| compound | space group | case | functional | remark | result |
|---|---|---|---|---|---|
| orthorhombic Sc<sub>2</sub>TeS<sub>2</sub> | No. 71 | Rh at an interstitial site | an ML model of the study of a defect (r2SCAN+rVV10, against HSE06's band edges) | further charges may be stable | defect's formation energy in mid-gap, under the growth that favours it 1.17 eV |
| Pn-3m Cu2O(111) on P42/nmc HgI2(001), fit 2 | - | - | ML-r2SCAN+rVV10 | this method failed a lab check | work of separation 0.59 J/m² |
| trigonal ordered Cd<sub>0.5</sub>Zn<sub>0.5</sub>S | No. 156 | - | ML-r2SCAN+rVV10 | without LO-TO splitting | top optical phonon 321 cm-1 |
| AlAs(001)–Rh<sub>2</sub>Sn interface | - | - | ML-r2SCAN with HSE06 band edges | this method failed a lab check | electron barrier 0.94 eV |
| cubic Mn<sub>4</sub>Nb<sub>2</sub>GeMoPt | No. 216 | - | ML-r²SCAN | - | predicted band gap 0.00 eV |
| tetragonal BeGe<sub>2</sub>P<sub>2</sub> (001) surface | No. 115 | - | ML-r2SCAN+rVV10 | - | surface energy 1.09 J/m2 |
| Mo on amorphous HfSiO4 | - | - | ML-r²SCAN | a learned potential made the glass | unrelaxed work of separation 1.69 J/m² |
| amorphous Ti35Nb35Zn30 oxide | - | - | ML-r2SCAN+rVV10 | a learned potential made the glass | density 4.63 g/cm³ |
| BaBi<sub>4</sub>IrKRh<sub>3</sub> | P-1 | (100) surface | ML-r2SCAN+rVV10 | - | surface energy 0.73 J/m2 |
| Mn7PPd14I42Br5 | P-31m | - | ML-r2SCAN+rVV10 | - | predicted band gap 0.14 eV |
| crystalline Ni<sub>3</sub>V/a-Al<sub>2</sub>O<sub>3</sub> interface | - | - | ML-r²SCAN | a learned potential made the glass; this method failed a lab check | effective work function 4.51 eV |
| tetragonal PZT 50/50 (Pb<sub>2</sub>ZrTiO<sub>6</sub>) | No. 99 | - | ML-r²SCAN | - | bulk modulus 113 GPa |
| TaAl3 on AlGaAs2(110) | - | - | ML-r2SCAN with HSE06 band edges | this method failed a lab check | electron barrier 0.71 eV |
| orthorhombic CsO(011)/tetragonal CaZnF<sub>4</sub>(001) heterostructure | - | - | ML-r2SCAN+rVV10 with HSE06 band edges | - | valence offset (film less substrate) 6.34 eV |
| tetragonal Zn<sub>3</sub>BN<sub>3</sub> | No. 123 | N interstitial | ML-r2SCAN with HSE06 band edges | further charges may be stable | transition level above valence band (0/-1) 0.60 eV |
| tetragonal TaCo<sub>2</sub>Sn (113) surface | No. 123 | - | ML-r²SCAN | - | adsorption energy of H by r2SCAN -0.84 eV |